According to ML-r²SCAN with hybrid band edges, monolayer molybdenum ditelluride with an amorphous Nb2Zr2O9 overlayer (remark: a learned potential made the glass; this method failed a lab check) has a conduction band offset (Nb2Zr2O9 relative to MoTe2) of 0.3 eV.

According to ML-r²SCAN with hybrid band edges, amorphous Zr0.6Ge0.4O2 on monolayer MoS2 (remark: a learned potential made the glass; this method failed a lab check) has a conduction band offset (Zr0.6Ge0.4O2 relative to MoS2) of 1.6 eV.

According to ML-r²SCAN with hybrid band edges, gallium nitride with an amorphous Sc0.7Hf0.3O1.41N0.16 overlayer (remark: a learned potential made the glass; this method failed a lab check) has a conduction band offset (Sc0.7Hf0.3O1.41N0.16 relative to GaN) of 1.5 eV.

According to ML-r²SCAN with hybrid band edges, 4H-SiC with an amorphous barium metasilicate overlayer (remark: a learned potential made the glass; this method failed a lab check) has a conduction band offset (BaSiO3 relative to 4H-SiC) of 1.4 eV.